Surrogate-model predictions

| compound | theory | remark | work of separation [J/m²] |
|---|---|---|---|
| P6/mmm YGa2(0001) on Pnma Co2Si(001) | surrogate r2SCAN+rVV10 | - | 3.61 |
| P-3m1 CaZn2As2(0001) on R-3 ScCl3(0001) | surrogate r2SCAN+rVV10 | - | 0.22 |
| cubic BP(110) covered by trigonal Ag2BaS2(10-11) | surrogate r2SCAN+rVV10 | - | 0.58 |
| orthorhombic YBO3(100) covered by cubic KHgF3(110) | surrogate r2SCAN+rVV10 | - | 1.41 |
| CuAu(101)/Nb2C(0001) (anti-CdI2 structure) | surrogate r2SCAN+rVV10 | this method has passed no lab check, and failed one on pairs that react | 3.97 |
| P42/mnm SnO2(110) on Fm-3m NaCl(110) | surrogate r2SCAN+rVV10 | - | 0.77 |
| cubic RbBr(100) covered by cubic Mo3Si(100) | surrogate r2SCAN+rVV10 | this method failed a lab check: work of separation | 0.78 |
| tetragonal Ba2CaWO6(001) covered by tetragonal CrO2(110) | surrogate r2SCAN+rVV10 | this method failed a lab check: work of separation | 1.78 |
| cubic K2O(111) covered by monoclinic Te2O5(100) | surrogate r2SCAN+rVV10 | - | 0.98 |
| R-3m NaHoS2(10-14) on P-4m2 AlGaAs2(100) [zincblende (110)] | surrogate r2SCAN+rVV10 | - | 0.67 |
| fcc Al(100) covered by 1T-PdTe2(0001) | surrogate r2SCAN+rVV10 | - | 1.09 |
| R-3m Bi(0001) on Pmn21 Cu2CdSiSe4(010) | surrogate r2SCAN+rVV10 | this method failed a lab check: work of separation | 0.33 |
| trigonal MgBr2(0001) covered by hexagonal ZnS(0001)A | surrogate r2SCAN+rVV10 | - | 0.13 |
| TiO2(101) (P42/mnm) covered by hexagonal Ta2GaC(0001) | surrogate r2SCAN+rVV10 | this method failed a lab check: work of separation | 3.09 |
| tetragonal BaTiO3(100) covered by monoclinic MoO2(010) | surrogate r2SCAN+rVV10 | this method failed a lab check: work of separation | 1.41 |
| hexagonal CdSe(0001)A covered by rhombohedral Bi(0001) | surrogate r2SCAN+rVV10 | this method failed a lab check: work of separation | 0.37 |
| I-42d ZnGeAs2(101) on P42/mnm MnO2(110) | surrogate r2SCAN+rVV10 | - | 1.15 |
| paraelectric BaAl2O4(0001) covered by cubic Li2Te(110) | surrogate r2SCAN+rVV10 | - | 1.11 |
| cubic YZn(100) covered by orthorhombic HfSi(210) | surrogate r2SCAN+rVV10 | - | 2.51 |
| wurtz-stannite Cu2ZnSiS4(010) covered by orthorhombic VB(010) | surrogate r2SCAN+rVV10 | this method failed a lab check: work of separation | 2.02 |
| Cd(0001)/BaF2(110) (fluorite structure) | surrogate r2SCAN+rVV10 | this method failed a lab check: a work of adhesion's change between two substrates | 0.38 |
| I4/mmm In(101) on P21/c MoO2(010) | surrogate r2SCAN+rVV10 | - | 0.86 |
| orthorhombic Sc2S3(001) covered by trigonal Te(10-10) | surrogate r2SCAN+rVV10 | - | 0.38 |
| Pm-3m TiRu(110) on Pnnm PtGe2(110) | surrogate r2SCAN+rVV10 | - | 3.46 |
| tetragonal CdZnTe2(100) [zincblende (110)] covered by tetragonal AgGaSe2(101) | surrogate r2SCAN+rVV10 | - | 0.48 |
| pyrochlore La2Zr2O7(110) covered by L12 CuAu3(110) | surrogate r2SCAN+rVV10 | this method failed a lab check: work of separation | 1 |
| tetragonal Cu2ZnSnSe4(100) covered by cubic Ba2MgWO6(100) | surrogate r2SCAN+rVV10 | - | 0.59 |
| monoclinic Cu2SiS3(010) covered by bcc Na(110) | surrogate r2SCAN+rVV10 | this method failed a lab check: work of separation | 1.19 |
| Cmcm NiB(110) on Fm-3m LaN(100) | surrogate r2SCAN+rVV10 | this method failed a lab check: work of separation | 2.71 |
| perovskite LaRhO3(001) covered by tetragonal Sn(101) | surrogate r2SCAN+rVV10 | this method failed a lab check: work of separation | 1.82 |
| cubic BaMoO3(111) covered by hexagonal YB2(10-11) | surrogate r2SCAN+rVV10 | - | 3.19 |
| Ir(111)/Ti-terminated Ti2GaC(0001) (211 MAX structure) | surrogate r2SCAN+rVV10 | this method has passed no lab check, and failed one on pairs that react | 6.16 |